Machine-learning estimates, not calculations

crystal & space group & case & theory & remark & result \\
\hline
h-boron nitride & - & $\mathrm{F_{N}}$–$\mathrm{Lu_{B}}$ center & ML-estimated DFT-HSE06 & - & binding energy (positive if they attract) (F_N(+1) + Lu_B(0) → F_N–Lu_B(+1)) 2.82 eV \\
zinc blende indium phosphide & - & $\mathrm{Cu_{i}}$–$\mathrm{H_{i}}$ center & surrogate DFT-HSE06 & - & binding energy (positive if they attract) (between neutral defects) 0.93 eV \\
rutile germanium dioxide & - & $\mathrm{C_{Ge}}$–$\mathrm{Ga_{Ge}}$ center & ML-estimated DFT-HSE06 & - & binding energy (positive if they attract) (between neutral defects) 0.75 eV \\
bixbyite indium oxide & Ia-3, no. 206 & vacancy-assisted diffusion of substitutional C on In sites, q = -2 & ML-predicted DFT-HSE06 & - & migration barrier 2.55 eV \\
rutile tin dioxide & - & $\mathrm{Cl_{O}}$–$\mathrm{V_{Sn}}$ center & estimated DFT-HSE06 & shallow levels aren't counted & transition level below conduction band (-1/-2) 0.64 eV \\
cubic yttrium oxide & - & $\mathrm{V_{O}}$–$\mathrm{Li_{i}}$ center & estimated DFT-HSE06 & - & binding energy (positive if they attract) (v_O(+2) + Li_i(+1) → v_O–Li_i(+3)) -0.47 eV \\
m-hafnium oxide & - & $\mathrm{F_{O}}$–$\mathrm{La_{Hf}}$ center & ML-DFT-HSE06 & - & binding energy (positive if they attract) (F_O(+1) + La_Hf(-1) → F_O–La_Hf(0)) 0.56 eV \\
monoclinic gallium oxide & - & $\mathrm{Fe_{Ga}}$–$\mathrm{Si_{O}}$ center & ML-predicted DFT-HSE06 & - & binding energy (positive if they attract) (between neutral defects) 0.34 eV \\
ceria (CeO2) & Fm-3m & Zr on Ce's site next to interstitial O & ML-DFT-HSE06 & - & binding energy (positive if they attract) (Zr_Ce(0) + O_i(0) → Zr_Ce–O_i(0)) 0.43 eV \\
monoclinic ZrO2 & P21/c & In on Zr's site next to interstitial Na & surrogate DFT-HSE06 & - & binding energy (positive if they attract) (Fermi level at the host's own trapped hole's level) 0.03 eV \\
θ-alumina & - & $\mathrm{Be_{Al}}$–$\mathrm{Ca_{Al}}$ center & surrogate DFT-HSE06 & - & binding energy (positive if they attract) (Be_Al(0) + Ca_Al(0) → Be_Al–Ca_Al(0)) 1 eV \\
tungstenite (tungsten disulfide) & P6$_{3}$/mmc, no. 194 & $\mathrm{Al_{W}}$–$\mathrm{Cl_{S}}$ center & ML-estimated DFT-HSE06 & - & binding energy (positive if they attract) (between neutral defects) 2.24 eV \\
beta-silicon nitride & P6$_{3}$/m, no. 176 & $\mathrm{Be_{Si}}$–$\mathrm{Br_{N}}$ center & ML-estimated DFT-HSE06 & - & binding energy (positive if they attract) (Be_Si(-1) + Br_N(+2) → Be_Si–Br_N(+1)) 2.7 eV \\
diamond cubic Si & Fd-3m & interstitial H next to interstitial Na & estimated DFT-HSE06 & - & binding energy (positive if they attract) (Fermi level at mid-gap) 0.55 eV \\
cuprite (cuprous oxide) & - & $\mathrm{Cl_{O}}$–$\mathrm{Cl_{i}}$ center & ML-DFT-HSE06 & shallow levels aren't counted & transition level above valence band (+1/0) 0.23 eV \\
zircon-type ZrSiO$_{4}$ & I4$_{1}$/amd, no. 141 & vacancy-assisted diffusion of substitutional S on O sites, q = 0 & ML-predicted DFT-r2SCAN & - & migration barrier 3.9 eV \\
α-quartz silica & P3$_{2}$21, no. 154 & diffusion of interstitial H, q = -1 & ML-predicted DFT-r2SCAN & - & migration barrier 0.74 eV \\
zinc blende gallium antimonide & F-43m, no. 216 & $\mathrm{Zr_{Ga}}$–$\mathrm{Ga_{i}}$ center & ML-DFT-HSE06 & - & binding energy (positive if they attract) (Zr_Ga(+1) + Ga_i(+1) → Zr_Ga–Ga_i(+2)) 0.09 eV \\
2H-MoS2 & P63/mmc & Ge on Mo's site next to Ta on Mo's site & ML-predicted DFT-HSE06 & - & binding energy (positive if they attract) (Fermi level at the valence band's top) -0.03 eV \\
HfZrO$_{4}$ (HZO) & Pc, no. 7 & $\mathrm{Cu_{Zr}}$–$\mathrm{Mn_{Zr}}$ center, an ordered alloy & surrogate DFT-HSE06 & - & binding energy (positive if they attract) (Cu_Zr(-1) + Mn_Zr(+1) → Cu_Zr–Mn_Zr(0)) 0.72 eV \\
InGaZnO4 & P2/m & Sb on In's site next to a vacancy of Ga, an ordered alloy & ML-estimated DFT-HSE06 & - & binding energy (positive if they attract) (Sb_In(+2) + v_Ga(-3) → Sb_In–v_Ga(-1)) 1.94 eV \\
wurtzite gallium nitride & - & $\mathrm{Ti_{Ga}}$–$\mathrm{Be_{i}}$ center & estimated DFT-HSE06 & - & binding energy (positive if they attract) (Fermi level at the conduction band's bottom) 0.68 eV \\
sphalerite (zinc sulfide) & - & $\mathrm{Te_{S}}$–$\mathrm{Zn_{i}}$ center & estimated DFT-HSE06 & shallow levels aren't counted & transition level above valence band (+2/0) 2.36 eV \\
wurtzite aluminum nitride & - & $\mathrm{C_{N}}$–$\mathrm{Sn_{Al}}$ center & estimated DFT-HSE06 & - & binding energy (positive if they attract) (Fermi level at mid-gap) 1.4 eV \\
hexagonal lanthanum oxide & P-3m1, no. 164 & $\mathrm{Mo_{La}}$–$\mathrm{O_{i}}$ center & surrogate DFT-HSE06 & - & binding energy (positive if they attract) (Mo_La(0) + O_i(-2) → Mo_La–O_i(-2)) 0.61 eV \\
CdTe & F-43m & Cr migration by the interstitial mechanism, zinc-blende, charge +1 & ML-DFT-r2SCAN & - & migration barrier 0.45 eV \\
4H-silicon carbide & - & $\mathrm{Al_{Si}}$–$\mathrm{F_{C}}$ center & estimated DFT-HSE06 & - & binding energy (positive if they attract) (between neutral defects) 4.09 eV \\
wurtzite zinc oxide & P6$_{3}$mc, no. 186 & $\mathrm{La_{Zn}}$–$\mathrm{Cu_{i}}$ center & surrogate DFT-HSE06 & - & binding energy (positive if they attract) (La_Zn(+1) + Cu_i(+1) → La_Zn–Cu_i(+2)) -0.33 eV \\
AlAs & F-43m & C migration by the vacancy mechanism, zinc-blende, on As's site, paired with a vacancy of As, charge +2 & ML-DFT-r2SCAN & - & migration barrier 2.31 eV \\
CuAu-type InGaAs$_{2}$ & - & $\mathrm{Cu_{i}}$–$\mathrm{Fe_{i}}$ center, an ordered alloy & estimated DFT-HSE06 & - & binding energy (positive if they attract) (Cu_i(+1) + Fe_i(+1) → Cu_i–Fe_i(+2)) -0.1 eV \\
zinc-blende GaP & F-43m & Cl on P's site next to a vacancy of Ga & surrogate DFT-HSE06 & - & binding energy (positive if they attract) (Fermi level at the valence band's top) 1.58 eV \\
rhombohedral lithium tantalate & R3c, no. 161 & diffusion of interstitial Al, q = +1 & ML-estimated DFT-r2SCAN & - & migration barrier 1.46 eV \\